# Learned estimates of DFT results (not simulated directly)

Formula & Symmetry & Case & Method & Remark & Result \\
\hline
interface of β-Al$_{1.25}$In$_{0.25}$Ga$_{0.5}$O$_3$ with β-Al$_{1.5}$In$_{0.5}$O$_3$, coherently strained to (010)-oriented β-Al$_{0.5}$Ga$_{1.5}$O$_3$ & - & - & an ML model of a dielectric-dependent hybrid + SOC & this method failed a lab check & conduction-band offset (β-Al$_{1.5}$In$_{0.5}$O$_3$ minus β-Al$_{1.25}$In$_{0.25}$Ga$_{0.5}$O$_3$) 0.0 eV \\
NiSiTe$_3$ & #60 & - & ML-r2SCAN0 & without LO-TO splitting & ω$_{max}$(Γ) 438 cm^-1 \\
Ag$_3$SbSe$_3$ & #14 & - & ML-r²SCAN & - & G 9 GPa \\
lithium metaborate & #4 & - & ML-r²SCAN & - & bulk modulus B 69 GPa \\
VMo$_6$W$_5$(123) & #71 & - & ML-r²SCAN & - & work function 4.7 eV \\
amorphous 91SnO$_2$·9SiO$_2$ & - & - & ML-r2SCAN+rVV10 & a learned potential made the glass & gravimetric density 6.2 g/cm³ \\
Ni9Pt2Sb & P4/mmm & (001) surface & ML-r²SCAN & - & γ$_{surf}$ 1.6 J m-2 \\
Hf$_2$Pd on Si (111) & - & - & ML-r2SCAN with HSE06 band edges & this method failed a lab check & electron barrier height 0.3 eV \\
cubic scandium fluoride & - & H at an interstitial site, optimal growth conditions for forming the defect & ML-r2SCAN with HSE06 band edges & further charges may be stable & E$_{form}$ (E$_F$ at midgap) 1.0 eV \\
FeF2 & Pbcn & - & ML-r2SCAN+rVV10 and HSE06 & - & low-frequency dielectric constant 7 \\
Ti$_6$Cu$_2$AsNO$_{11}$ & #12 & - & ML-r2SCANh & without LO-TO splitting & ω$_{max}$(Γ) 785 cm^-1 \\
MgScZrS$_4$ & #74 & - & ML-r²SCAN & - & G 28 GPa \\
amorphous 51.9ZrO$_2$·37.6TiO$_2$·10.5La$_2$O$_3$ & - & - & ML-r2SCAN+rVV10 & a learned potential made the glass & gravimetric density 5.2 g/cm³ \\
SrZn$_5$Cu$_2$(103) & #71 & - & ML-RPBE & - & ΔE_H (RPBE) 0.0 eV \\
Fm-3m LiF(100) on Cm ScIn3N4(010) [wurtzite (11-20)], fit 2 & - & - & ML-r2SCAN+rVV10 with HSE06 band edges & - & valence-band offset (LiF minus ScIn$_3$N$_4$) -4.6 eV \\
Cr2GeS & P63/mmc & (10-10) surface & ML-r²SCAN & - & γ$_{surf}$ 1.0 J m-2 \\